Crystal & Space group & Theory & Bulk modulus [GPa] \\
\hline
AuGe$_{12}$Si$_{16}$P$_{3}$ & #14 & ML-DFT-r2SCAN & 81 \\
BaCo$_{3}$(CO$_{3}$)$_{4}$ & #146 & ML-r2SCAN+U & 97 \\
NaFe$_{2}$CuO$_{4}$ & #113 & ML-r2SCAN+U & 95 \\
Y$_{2}$Ir$_{4}$ZnSn$_{3}$ & #69 & ML-DFT-r2SCAN & 138 \\